Rough figures, taken from calculations and perturbed at random

## m-HfO2, nearest-neighbour configuration of a vacancy on the O sublattice and substitutional F on the O site
approximate HSE06 results
transition level above valence band (+1/0): 5.26 eV

## 4H-SiC, 1NN complex of a single As atom replacing Si with O at a site normally held by C
approximate HSE06 results
+3/+2 level, VBM-referenced: 0.06 eV

## monoclinic ZrO2 (P21/c), substitutional F on the O sublattice next to N on the O site
approximate HSE06 results
energy lowering upon pairing, F_O(0) + N_O(-1) → F_O–N_O(-1): 0.59 eV